compound & space group & system & theory & remark & result \\
\hline
Rh(111)–monolayer BiOBr interface & - & - & ML-r²SCAN+rVV10 with HSE06 band edges & this method failed a lab check & electron Schottky barrier -0.33 eV \\
orthorhombic ordered Ca$_{0.6}$Sr$_{0.4}$O & Immm & - & ML-PBEsol+U & - & electronic part of the relative permittivity (ε$_{el}$) 3.78 \\
amorphous Si22As6Te72 & - & - & an ML model of a learned potential & - & density 4.69 g/cm^3 \\
triclinic MoSb$_2$Te & P$\bar{1}$ & (1$\bar{1}$0) surface & ML-DFT (r2SCAN) & - & surface formation energy 0.37 J/m^2 \\